| Formula | Functional | n-type barrier height [eV] |
|---|---|---|
| Fe(110) on SiC(110) (zinc blende structure) | ML-r²SCAN+rVV10 with HSE06 band edges | 0.49 |